amorphous Ca0.68Si0.32O1.32 was studied in ML-r2SCAN with HSE06's shift (remark: a learned potential made the glass; this method failed a lab check), where its refractive index at 633 nm equals 1.71.
C2/m Al2O3(100) on Pn-3m SiC2N4(100) was studied in ML-r2SCAN+rVV10, where its interface dipole equals -1.7 eV.
Y3Zn (Immm) was studied in ML-r2SCAN meta-GGA, where its daylight through a 10 nm film equals 27 %.
Within ML-HSE06 hybrid DFT, Rb2ReBr6 (Pc) is found to have a predicted least direct gap of 2.7 eV.
Within ML-r2SCAN with HSE06 band edges, ScGe on top of Si(111), with Ti segregation (remark: this method failed a lab check) is found to have a hole barrier of 0.8 eV.
Within ML-r2SCAN meta-GGA, SrAu2Zn (Pnma) is found to have an interband ε2 (1.25 eV) of 23.
Ag6SiSb (Pm-3) was studied in ML-r2SCAN meta-GGA, where its interband ε2 (3 eV) equals 12.
Gd5Si3S (P63/mcm) was studied in ML-r2SCAN meta-GGA, where its density equals 7.0 g/cm³.
Within ML-HSE06 hybrid DFT, Sr5Ca19O24 (Pmm2) is found to have a net magnetic moment of 0.00 μB/atom.
Within ML-r2SCAN+rVV10, ScRh3(100) on Cu(100), lattice match 3 is found to have a contact potential of 0.4 eV.
Ni2Ge3O8 (Cmce) (300 K) was studied in ML-r2SCAN+U, where its frequency below which heat is carried (50%) equals 71 cm-1.
Within ML-r2SCAN meta-GGA, Mg2GeSiN4 (Pmn21) is found to have a hole mass (along c) of 2.4 m_e.